crystal  theory  remark  work of separation [J/m²]
Cu(111)–WB(110) (α-MoB type) interface  ML-r²SCAN+rVV10  this method failed a lab check  3.38
Sr(001) on B-ended Mo2B(001) (CuAl2 structure)  ML-r²SCAN+rVV10  this method failed a lab check  1.95
Ni(111)–Ta$_{2}$O$_{5}$(110) (B-type pentoxide type) interface  ML-r²SCAN+rVV10  this method failed a lab check  1.39
Ni(111)–TaN-terminated Ta$_{2}$N(10−11) (ε-Fe2N type) interface  ML-r²SCAN+rVV10  this method failed a lab check  3.41
TiAl(101) on LaB6(111) (calcium hexaboride structure)  ML-r²SCAN+rVV10  this method failed a lab check  2.48
Re(0001)–Al-terminated Ti$_{3}$AlC$_{2}$(0001) (312 MAX type) interface  ML-r²SCAN+rVV10  this method failed a lab check  4.22
Ni(001)–NbSi$_{2}$(11−21) (C40 type) interface  ML-r²SCAN+rVV10  this method failed a lab check  4.55
Al(111)–Sr-terminated SrHfO$_{3}$(101) (orthorhombic perovskite type) interface  ML-r²SCAN+rVV10  this method failed a lab check  1.09
Li(110)–Si-terminated Ti$_{3}$SiC$_{2}$(0001) (312 MAX type) interface  ML-r²SCAN+rVV10  this method failed a lab check  2.45
Ir(111)–Ta$_{2}$C(0001) (anti-CdI2 type) interface  ML-r²SCAN+rVV10  this method failed a lab check  6.51
In(101)–MgWO$_{4}$(010) (wolframite type) interface  ML-r²SCAN+rVV10  this method failed a lab check  0.40
Au(111)–Ta-terminated Ta$_{2}$AlC(0001) (211 MAX type) interface  ML-r²SCAN+rVV10  this method failed a lab check  4.26
Ag(111) on Ta-ended TaB2(0001) (aluminium diboride structure)  ML-r²SCAN+rVV10  this method failed a lab check  3.29
Cu(111) on Ti-ended Ti2AlC(0001) (211 MAX structure)  ML-r²SCAN+rVV10  this method failed a lab check  4.30
Ga(010) on WB(110) (α-MoB structure)  ML-r²SCAN+rVV10  this method failed a lab check  2.43
Na(110)–C-terminated W$_{2}$C(110) (ζ-Fe2N type) interface  ML-r²SCAN+rVV10  this method failed a lab check  1.50
Na(110)–ScN(001) (rock salt type) interface  ML-r²SCAN+rVV10  this method failed a lab check  0.55
CuAu(101) on B-ended MgB2(10−14) (aluminium diboride structure)  ML-r²SCAN+rVV10  this method failed a lab check  2.26
Tl(0001)–YB$_{6}$(111) (calcium hexaboride type) interface  ML-r²SCAN+rVV10  this method failed a lab check  0.83
Pt(111)–Ta$_{2}$C(0001) (anti-CdI2 type) interface  ML-r²SCAN+rVV10  this method failed a lab check  6.13
Na(110)–Pd-terminated PdCoO$_{2}$(0001) (delafossite type) interface  ML-r²SCAN+rVV10  this method failed a lab check  2.68
Li(110)–TiSi$_{2}$(111) (C49 structure) interface  ML-r²SCAN+rVV10  this method failed a lab check  1.87
Os(0001) on Ta2O5(100) (B-type pentoxide structure)  ML-r²SCAN+rVV10  this method failed a lab check  1.36
Rh(001)–Ta-terminated TaN(10−12) (tungsten carbide structure) interface  ML-r²SCAN+rVV10  this method failed a lab check  5.46